| compound | symmetry | functional | ionization energy [eV] |
|---|---|---|---|
| ZnB2Se4(001) slab | I-42m, #121 | ML-r²SCAN+rVV10 | 5.5 |